{"formula": "Mn5Al15Si4", "sg": "P42/mnm", "xc": "ML-r2SCAN", "ρ(300 K) [μΩ-cm]": 94}
{"formula": "orthorhombic ordered Hf1.5Ti1.5Al", "sg": "Pmmm, no. 47", "xc": "ML-r2SCAN", "ρ(300 K) [μΩ-cm]": 73}
{"formula": "orthorhombic Ca2La2ZrTa4O17", "sg": "Cmcm, no. 63", "xc": "ML-r2SCAN", "predicted bandgap [eV]": 3.37}
{"formula": "ZnHfN2", "sg": "P3m1", "case": "Zn and Hf on each other's sites, charge: 0", "xc": "ML-r2SCAN", "close anti-site pair energy [eV]": 1.70}